Rough figures, taken from calculations and perturbed at random

Compound; Symmetry; Case; Theory; Remark; Result
3C-SiC; F-43m; nitrogen atom occupying a carbon site next to a V_C vacancy; approximate HSE06; -; pair binding energy at total charge 0 0.28 eV
tetragonal SrTiO3; -; Fe substituting for Ti; approximate HSE06; "sensitive to the host's soft mode; the perfect host can distort, which the reference lacks"; ε(+1/-1) referenced to the valence band edge 1.1 eV
monoclinic HfO2; -; tantalum substituting for hafnium beside lutetium at a hafnium site; approximate HSE06; -; neutral binding energy 4.21 eV
GeO2; P3121; interstitial Al atom carrying total charge +1, α-quartz; approximate r2SCAN; -; migration barrier (in all three dimensions) 2.54 eV
wurtzite BeO; -; complex of F at an O site and F on the O site; approximate HSE06; -; binding energy (positive if they attract) (between neutral defects) 2.35 eV
wurtzite GaN; -; single Ga vacancy and Sn substituting for Ga on neighbouring sites; approximate HSE06; -; transition level below conduction band (0/-1) 1.74 eV
diamond cubic Si; Fd-3m; Bi on Si's site next to Sb on Si's site; approximate HSE06; -; complex binding energy with E_F at the conduction band's bottom -0.1 eV
2H-WSe2; P63/mmc; nearest-neighbor pair of a W vacancy and Ta in place of one W atom; approximate HSE06; Ta_W–v_W(-3) may not be converged; ε(-2/-3) − E_V 1.47 eV
zinc-blende InP; F-43m; single O atom replacing P immediately neighbouring a single N atom replacing P; approximate HSE06; -; energy released by the reaction N_P(0) + O_P(+1) → N_P–O_P(+1) -0.04 eV
rhombohedral LaAlO3; R-3c; Ca in place of one La atom paired with a V_La vacancy; approximate HSE06; "the host may rearrange around Ca_La–v_La(+1); a lower state of Ca_La–v_La(+1) may be missing"; association energy for Ca_La(0) + v_La(+1) → Ca_La–v_La(+1) 1.29 eV
α-quartz SiO2; -; C_O-Mg_Si complex; approximate HSE06; C_O–Mg_Si(+1) may not be converged; transition level above valence band (+1/0) 4.51 eV
Rh; Fm-3m; vacancy-assisted Si on Rh sites (with V_Rh), fcc; approximate r2SCAN; -; hopping barrier for long-range diffusion (in all three dimensions) 0.89 eV
bixbyite In2O3; Ia-3; Ga substituting for In with the N_O substitutional defect as its nearest neighbour; approximate HSE06; -; E(+2/+1) − E_VBM 2.61 eV
hexagonal La2O3; -; nearest-neighbor pair of an O_i interstitial and Zr on the La site; approximate HSE06; -; binding energy (positive if they attract) (Zr_La(+1) + O_i(-2) → Zr_La–O_i(-1)) 1.03 eV
beta-Ga2O3; C2/m; Hf_Ga-Mg_Ga complex; approximate HSE06; -; +1/0 ionization level above the VBM 0.14 eV
bixbyite Y2O3; -; interstitially diffusing Mn in charge state +2, unpaired electrons: 5; approximate HSE06; -; migration energy (in all three dimensions) 0.57 eV
wurtzite AlN; P63mc; Mg on Al's site next to Mg on Al's site; approximate HSE06; -; binding energy (attraction positive) for Mg_Al(0) + Mg_Al(0) → Mg_Al–Mg_Al(0) 0.1 eV
ZnTe; -; diffusing As interstitials [-1], zinc-blende; approximate r2SCAN; -; long-range migration barrier (in all three dimensions) 0.5 eV
HfZrO4; Pc; substitutional Sr on the Hf sublattice paired with an Y atom occupying a Zr site, an ordered alloy; approximate HSE06; the host may rearrange around Sr_Hf–Y_Zr(0); distance of the 0/-1 level below the conduction band 4.44 eV
Y3Al5O12; Ia-3d; P migration by the interstitial mechanism, garnet, charge +5; approximate r2SCAN; -; rate-limiting migration barrier (in all three dimensions) 3.17 eV
rock-salt MgO; -; Ti on Mg's site next to a vacancy of Mg; approximate HSE06; -; binding energy (positive if they attract) (Fermi level at the valence band's top) -0.37 eV
ZrSiO4; -; interstitial Co atom in the +1 charge state, zircon-type, unpaired electrons: 2; approximate r2SCAN; By the program's test, r2SCAN's top is a crossing of two electronic states, and not a smooth saddle; migration barrier (along [0 0 1]) 0.45 eV
zinc-blende CdTe; -; Ag_Cd substitution paired with an As_Te substitution; approximate HSE06; -; pair binding energy at total charge -2 -0.84 eV
α-Al2O3; -; Al monovacancy adjacent to Ga on the Al sublattice; approximate HSE06; "Ga_Al–v_Al(+1) can rearrange into a lower defect; Ga_Al–v_Al can rearrange into a lower defect"; transition level for +1/0 relative to the VBM 1.13 eV
Cu2O; -; Ge_int(+2), cuprite; approximate HSE06; -; hopping barrier for long-range diffusion (in all three dimensions) 0.24 eV
GaP; -; As_i in the +1 charge state, zinc-blende; approximate HSE06; -; migration barrier (in all three dimensions) 0.71 eV
hafnon (HfSiO4); -; nearest-neighbor pair of Si on the Hf site and La on the Hf site; approximate HSE06; the host may rearrange around La_Hf–Si_Hf(+1); distance of the +1/0 level below the conduction band 6.9 eV
InGaZnO4; P2/m; Zn on Ga's site next to Zn on Ga's site, an ordered alloy; approximate HSE06; -; E_B (neutral) -0.12 eV
zinc-blende GaAs; F-43m; Ga on As's site; approximate HSE06; -; +1/0 level below the conduction band minimum 0.92 eV
cubic Sc2O3; Ia-3; complex of Si at a Sc site and the Sc vacancy; approximate HSE06; -; -2/-4 level, VBM-referenced 5.56 eV
β-Si3N4; -; C substituting for N directly beside B at a site normally held by Si; approximate HSE06; -; depth of the +1/0 level below the CBM 4.7 eV
cubic diamond (C); -; single Mg atom replacing C in the first coordination shell of N on the C sublattice; approximate HSE06; -; charge-neutral pair binding energy 4.86 eV